Within ML-r²SCAN+U, Ca3CrTa2O9 (calcium chromium tantalum oxide) (C2/m) (remark: without LO-TO splitting) is found to have a top zone-centre optical mode of 848 cm-1.